Output of a DFT surrogate for materials that may not exist (not first-principles results)

| compound | space group | functional | remark | highest Γ-point phonon frequency [1/cm] |
|---|---|---|---|---|
| Sr3Sc4O9 | R3 | ML-r2SCAN | without LO-TO splitting | 721 |
| Be2GeSe4 | Pnma | ML-r2SCAN | without LO-TO splitting | 553 |
| RbIn5S8 | C2/c | ML-r²SCAN+rVV10 | without LO-TO splitting | 355 |
| AlVF5 | Immm | ML-r²SCAN+U | without LO-TO splitting | 696 |
| AgZrLi4F9 | Pnma | ML-r2SCAN | without LO-TO splitting | 575 |
| InMn2YSe5 | P-31m | ML-r²SCAN+rVV10 | without LO-TO splitting | 234 |
| Ba2Ca2Ta2O9 | P63/m | ML-r2SCAN | without LO-TO splitting | 831 |
| ZnBeGe2As4 | I-4 | ML-r2SCAN | without LO-TO splitting | 493 |
| LaMnAsS | P4/nmm | ML-r2SCAN | without LO-TO splitting | 294 |
| BaYAlGeO6 | Pc | ML-HSE06 | without LO-TO splitting | 770 |
| BeCuSi3As5 | P2221 | ML-r2SCAN | without LO-TO splitting | 507 |
| CuBa2O2Cl | R-3m | ML-r²SCAN+rVV10 | without LO-TO splitting | 653 |